{"compound": "film of Bi₂S₃(100) [Pnma] on LaAlO₃(01-12) [R-3c]", "method": "ML-r2SCAN+rVV10 with HSE06 band edges", "valence offset (film less substrate) [eV]": 0.79}
{"compound": "film of CaS(100) [Fm-3m] on BiOI(001) [P4/nmm]", "method": "ML-r2SCAN+rVV10 with HSE06 band edges", "valence offset (film less substrate) [eV]": 1.53}